Rough figures, taken from calculations and perturbed at random

approximate HSE06 run on monoclinic HfO2, C_O-Ti_Hf complex (remark: some electrons of C_O–Ti_Hf(-3) may be the host's own) finished: transition level for -2/-3 relative to the VBM = 5.17 eV